Estimated by a model fitted to DFT

Formula & Space group & System & Functional & Remark & Result \\
\hline
fluorite-type calcium fluoride & - & migration of the S interstitial, neutral charge state & surrogate r2SCAN & - & migration barrier 0.62 eV \\
hafnium oxide & No. 29 & pair made of C in an interstitial position and an Ag-on-Hf substitution & ML-estimated HSE06 & - & binding energy E$_b$ for Fermi energy at the conduction band edge (positive means attraction) -0.34 eV \\
wurtzite gallium nitride & - & migration of the Cl$_{\mathrm{N}}$–V$_{\mathrm{N}}$ pair, 1+ charge state & ML-r2SCAN & - & migration barrier 4.24 eV \\
theta-alumina & - & pair made of a Nb-on-Al substitution and a B-on-Al substitution & ML-HSE06 & - & binding energy E$_b$ for B$_{\mathrm{Al}}^{×}$ + Nb$_{\mathrm{Al}}^{••}$ → (B$_{\mathrm{Al}}$–Nb$_{\mathrm{Al}}$)$^{••}$ (positive means attraction) 0.3 eV \\
bixbyite yttrium oxide & - & migration of the Cu interstitial, 2+ charge state & surrogate r2SCAN & - & migration barrier 0.83 eV \\
cubic diamond (carbon) & - & pair made of F in an interstitial position and substitutional Be & ML-HSE06 & - & binding energy E$_b$ for Fermi energy at the conduction band edge (positive means attraction) -1.86 eV \\
cubic scandium oxide & No. 206 & pair made of a P-on-Sc substitution and a Ba-on-Sc substitution & ML-estimated HSE06 & - & binding energy E$_b$ for Ba$_{\mathrm{Sc}}$′ + P$_{\mathrm{Sc}}^{×}$ → (Ba$_{\mathrm{Sc}}$–P$_{\mathrm{Sc}}$)′ (positive means attraction) 0.65 eV \\
monoclinic zirconia & - & pair made of Cu in an interstitial position and a vacancy on the O sublattice & estimated HSE06 & - & binding energy E$_b$ for V$_{\mathrm{O}}$′ + Cu$_{\mathrm{i}}$′ → (V$_{\mathrm{O}}$–Cu$_{\mathrm{i}}$)′′ (positive means attraction) 1.23 eV \\
monoclinic gallium oxide & - & pair made of Cu in an interstitial position and an In-on-Ga substitution & surrogate HSE06 & shallow levels aren't counted & (+/−) level relative to the valence band maximum 4.05 eV \\
cubic aluminum arsenide & - & pair made of F in an interstitial position and a vacancy on the Al sublattice & surrogate HSE06 & - & binding energy E$_b$ for V$_{\mathrm{Al}}$′′ + F$_{\mathrm{i}}$′ → (V$_{\mathrm{Al}}$–F$_{\mathrm{i}}$)′′′ (positive means attraction) -0.11 eV \\
diamond-cubic germanium & No. 227 & pair made of Cu in an interstitial position and substitutional Ag & ML-estimated HSE06 & - & binding energy E$_b$ for Fermi energy at mid-gap (positive means attraction) 0.71 eV \\
ordered Hf$_{0.5}$Zr$_{0.5}$O$_2$ & No. 7 & pair made of a Li-on-Zr substitution and a Li-on-Zr substitution, compositionally ordered alloy & ML-HSE06 & - & binding energy E$_b$ for Li$_{\mathrm{Zr}}$′ + Li$_{\mathrm{Zr}}$′ → (Li$_{\mathrm{Zr}}$–Li$_{\mathrm{Zr}}$)′′ (positive means attraction) 1.46 eV \\
4H-SiC & P63mc & Ag on Si's site next to Fe on C's site & estimated HSE06 & shallow levels aren't counted & (0/−) level relative to the valence band maximum 1.5 eV \\
rutile germanium dioxide & - & pair made of a vacancy on the O sublattice and a Ca-on-Ge substitution & ML-estimated HSE06 & - & binding energy E$_b$ for Ca$_{\mathrm{Ge}}$′′ + V$_{\mathrm{O}}^{••}$ → (Ca$_{\mathrm{Ge}}$–V$_{\mathrm{O}}$)$^{×}$ (positive means attraction) 2.51 eV \\
silicon-I & - & pair made of C in an interstitial position and substitutional Mg & estimated HSE06 & - & binding energy E$_b$ for Mg$_{\mathrm{Si}}^{×}$ + C$_{\mathrm{i}}^{×}$ → (Mg$_{\mathrm{Si}}$–C$_{\mathrm{i}}$)$^{×}$ (positive means attraction) 2.05 eV \\
hexagonal lanthanum oxide & - & migration of the Zr interstitial, 4+ charge state & ML-predicted r2SCAN & - & migration barrier 1.79 eV \\
zinc-blende InP & F-43m & Na on In's site next to interstitial F & surrogate HSE06 & shallow levels aren't counted & (2−/3−) level relative to the valence band maximum 1.11 eV \\
wurtzite zinc oxide & No. 186 & pair made of C in an interstitial position and a Ga-on-Zn substitution & ML-predicted HSE06 & shallow levels aren't counted & (3+/2+) level relative to the valence band maximum 0.53 eV \\
2H-molybdenum disulfide & - & pair made of a Sb-on-Mo substitution and a Cl-on-S substitution & estimated HSE06 & - & binding energy E$_b$ for Fermi energy at mid-gap (positive means attraction) 0.69 eV \\
wurtzite AlN & P63mc & Mo on Al's site next to Te on N's site & estimated HSE06 & - & binding energy E$_b$ for neutral pair from neutral constituents (positive means attraction) 2.35 eV \\
zinc-blende GaAs & F-43m & In on Ga's site next to Li on Ga's site & estimated HSE06 & - & binding energy E$_b$ for Fermi energy at the conduction band edge (positive means attraction) -0.02 eV \\
zinc-blende cadmium telluride & - & migration of the Zr$_{\mathrm{Cd}}$–V$_{\mathrm{Cd}}$ pair, neutral charge state & estimated HSE06 & - & migration barrier 1.39 eV \\
gallium antimonide-I & - & pair made of a Si-on-Ga substitution and a Hf-on-Ga substitution & surrogate HSE06 & - & binding energy E$_b$ for Hf$_{\mathrm{Ga}}^{•}$ + Si$_{\mathrm{Ga}}^{•}$ → (Hf$_{\mathrm{Ga}}$–Si$_{\mathrm{Ga}}$)$^{••}$ (positive means attraction) -0.19 eV \\
rhombohedral lanthanum aluminate & - & pair made of a Si-on-La substitution and an In-on-Al substitution & ML-predicted HSE06 & - & binding energy E$_b$ for Fermi energy at the conduction band edge (positive means attraction) 0.38 eV \\